NbAs (101)/Ca4As2O (001) interface; ML-r2SCAN+rVV10 (remark: this method failed a lab check); ideal work of separation (W_sep) 1.2 J m⁻²
BaMg2Sb2 (10-11)/MgAg (100) interface; ML-r2SCAN+rVV10 (remark: this method failed a lab check); ideal work of separation (W_sep) 1.1 J m⁻²